Surrogate-model predictions

Within ML-r²SCAN+rVV10, P63/mmc Ti(0001) on F-43m SiGe(110) (remark: this method failed a lab check: work of separation) is found to have a work of separation W_sep of 3.57 J/m^2.
Within ML-r²SCAN+rVV10, NaLuS2(10-14) [R-3m] deposited on NaInS2(10-14) [R-3m] is found to have a work of separation W_sep of 1.12 J/m^2.
Within ML-r²SCAN+rVV10, Re(10-10) [P6_3/mmc] deposited on CdF2(110) [Fm-3m] (remark: this method failed a lab check: work of separation) is found to have a work of separation W_sep of 1.64 J/m^2.
Within ML-r²SCAN+rVV10, HfN(100) [Fm-3m] deposited on ZrSe2(0001) [P-3m1] (remark: this method failed a lab check: work of separation) is found to have a work of separation W_sep of 1.57 J/m^2.
Pm-3m YAg(110) on I41md TaAs(103) was studied in ML-r²SCAN+rVV10, where its work of separation W_sep equals 2.49 J/m^2.
Ag(100) [Fm-3m] deposited on AlNbO4(001) [C2/m] was studied in ML-r²SCAN+rVV10 (remark: this method failed a lab check: work of separation), where its work of separation W_sep equals 0.64 J/m^2.
P-3m1 Ba3MgNb2O9(01-11) on I41/amd BaCu2O2(001) was studied in ML-r²SCAN+rVV10, where its work of separation W_sep equals 2.29 J/m^2.
Within ML-r²SCAN+rVV10, PrPt2(100) [Fd-3m] deposited on Cr3C2(001) [Pnma] is found to have a work of separation W_sep of 3.86 J/m^2.